Estimated by a model fitted to DFT

## TiO2 [P42/mnm], Cu migration by the interstitial mechanism, rutile, charge +3
estimated r²SCAN results
migration barrier: 0.39 eV

## Al2O3 [C2/m], Mn migration by the interstitial mechanism, θ-phase, charge +3
surrogate r²SCAN results
migration barrier: 0.9 eV

## CSi [F-43m], F–vacancy pair moving on the C sublattice, 3C, q=+1
ML-estimated r²SCAN results
migration barrier: 4.43 eV